Machine-learning estimates, not calculations

{"formula": "monoclinic HfO2", "sg": "P21/c", "case": "Nb on Hf's site next to Ta on Hf's site", "xc": "ML-predicted HSE06", "remark": "shallow levels aren't counted", "ε(-/0) − Ev [eV]": 4.75}